Neural-network predictions.

[ML-r2SCAN+rVV10] non-crystalline Si0.64Sr0.3La0.06O1.67 (remark: a learned potential made the glass): Young's modulus = 64 GPa
[ML-r2SCAN] non-crystalline Cu22Hf13N27W38 (remark: a learned potential made the glass; the modulus is about 15% above a fully relaxed glass's): Young's modulus = 172 GPa